MoVTh4C2N2 [Pmma] | ML-r²SCAN | energy of formation: -0.93 eV/atom